Within ML-r2SCAN with HSE06's shift, melt-quenched amorphous P–Se–S (18 at.% P, 24 at.% Se and 58 at.% S) (remark: a learned potential made the glass; this method failed a lab check) is found to have a predicted Tauc gap of 2.14 eV.
melt-quenched amorphous germanium aluminum lanthanum oxide (Al/(Ge+Al+La) = 0.14, La/(Ge+Al+La) = 0.05) was studied in ML-r2SCAN with HSE06's shift (remark: a learned potential made the glass; this method failed a lab check), where its predicted Tauc gap equals 4.76 eV.
melt-quenched amorphous Si-Sr-O-N (cation ratio Si:Sr = 77:23, N/(N+O) = 0.43) was studied in ML-r2SCAN with HSE06's shift (remark: a learned potential made the glass; this method failed a lab check), where its predicted Tauc gap equals 5.05 eV.
melt-quenched amorphous Si-La-Zr-O-N (cation ratio Si:La:Zr = 50:39:11, N/(N+O) = 0.18) was studied in ML-r2SCAN with HSE06's shift (remark: a learned potential made the glass; this method failed a lab check), where its predicted Tauc gap equals 4.49 eV.
melt-quenched amorphous In–Ge–Se (35 at.% In, 48 at.% Ge and 17 at.% Se) was studied in ML-r2SCAN with HSE06's shift (remark: a learned potential made the glass; this method failed a lab check), where its predicted Tauc gap equals 0.30 eV.
Within ML-r2SCAN with HSE06's shift, melt-quenched amorphous In–Sb–Se (12 at.% In, 16 at.% Sb and 72 at.% Se) (remark: a learned potential made the glass; this method failed a lab check) is found to have a predicted Tauc gap of 1.23 eV.
melt-quenched amorphous AlMgLiOx (Al:Mg:Li = 61:24:15) was studied in ML-r2SCAN with HSE06's shift (remark: a learned potential made the glass; this method failed a lab check), where its predicted Tauc gap equals 5.16 eV.
amorphous Fe71Mg21Na8 oxide was studied in ML-r2SCAN with HSE06's shift (remark: a learned potential made the glass; this method failed a lab check), where its predicted Tauc gap equals 3.87 eV.
melt-quenched amorphous Ag–Te (15 at.% Ag and 85 at.% Te) was studied in ML-r2SCAN with HSE06's shift (remark: a learned potential made the glass; this method failed a lab check), where its predicted Tauc gap equals 0.31 eV.
Within ML-r2SCAN with HSE06's shift, melt-quenched amorphous AlZrSiOx (Al:Zr:Si = 44:42:14) (remark: a learned potential made the glass; this method failed a lab check) is found to have a predicted Tauc gap of 5.47 eV.
Within ML-r2SCAN with HSE06's shift, amorphous Co32Ta28Zr21Nb19 oxide (remark: a learned potential made the glass; this method failed a lab check) is found to have a predicted Tauc gap of 4.32 eV.
Within ML-r2SCAN with HSE06's shift, melt-quenched amorphous AlSiCaOx (Al:Si:Ca = 42:29:29) (remark: a learned potential made the glass; this method failed a lab check) is found to have a predicted Tauc gap of 6.09 eV.
Within ML-r2SCAN with HSE06's shift, amorphous Hf64Si28Ta8 oxide (remark: a learned potential made the glass; this method failed a lab check) is found to have a predicted Tauc gap of 5.36 eV.
melt-quenched amorphous Ga–Hf–Te–Se (32 at.% Ga, 28 at.% Hf, 26 at.% Te and 14 at.% Se) was studied in ML-r2SCAN with HSE06's shift (remark: a learned potential made the glass; this method failed a lab check), where its predicted Tauc gap equals 1.60 eV.
melt-quenched amorphous Hf-Al-O-N (cation ratio Hf:Al = 88:12, N/(N+O) = 0.05) was studied in ML-r2SCAN with HSE06's shift (remark: a learned potential made the glass; this method failed a lab check), where its predicted Tauc gap equals 4.74 eV.
Within ML-r2SCAN with HSE06's shift, melt-quenched amorphous ZrHfYAlOx (Zr:Hf:Y:Al = 31:25:24:20) (remark: a learned potential made the glass; this method failed a lab check) is found to have a predicted Tauc gap of 5.38 eV.